Properties predicted by machine learning for real and hypothetical materials

glassy Ag₁₈Ni₁₁Ge₁₂Te₅₉ was studied in ML-r2SCAN meta-GGA (remark: a learned potential made the glass), where its static dielectric constant equals 29. Within ML-r2SCAN meta-GGA, glassy Ge₂₀Te₄₉S₃₁ (remark: a learned potential made the glass) is found to have a static dielectric constant of 16. Within ML-r2SCAN meta-GGA, glassy 50.4Ta₂O₅·45TiO₂·4.7B₂O₃ (remark: a learned potential made the glass) is found to have a static dielectric constant of 20. Within ML-r2SCAN meta-GGA, glassy 39.8MgO·33SnO₂·13.6Ga₂O₃·13.6TeO₂ (remark: a learned potential made the glass) is found to have a static dielectric constant of 13. glassy 33.8Nb₂O₅·59.2SiO₂·7Y₂O₃ was studied in ML-r2SCAN meta-GGA (remark: a learned potential made the glass), where its static dielectric constant equals 11. Within ML-r2SCAN meta-GGA, glassy Si₀.₅₃Zr₀.₂₆Hf₀.₂₁O₀.₈₃₉N₀.₇₇₄ (remark: a learned potential made the glass) is found to have a static dielectric constant of 14. Within ML-r2SCAN meta-GGA, amorphous Zn82Sn18 oxide (remark: a learned potential made the glass) is found to have a static dielectric constant of 14. Within ML-r2SCAN meta-GGA, glassy Ga₄₈Si₅₂ (remark: a learned potential made the glass) is found to have a static dielectric constant of 17. Within ML-r2SCAN meta-GGA, amorphous Zn65Ga30W5 oxide (remark: a learned potential made the glass) is found to have a static dielectric constant of 13. Within ML-r2SCAN meta-GGA, glassy Si₀.₇₂Zn₀.₁₁Al₀.₁Nb₀.₀₇O₀.₈₀₅N₀.₇₁₄ (remark: a learned potential made the glass) is found to have a static dielectric constant of 8. amorphous Ge33As21P9Nb37 was studied in ML-r2SCAN meta-GGA (remark: a learned potential made the glass), where its static dielectric constant equals 20. glassy 78.4ZrO₂·18.6HfO₂·3.1Bi₂O₃ was studied in ML-r2SCAN meta-GGA (remark: a learned potential made the glass), where its static dielectric constant equals 24.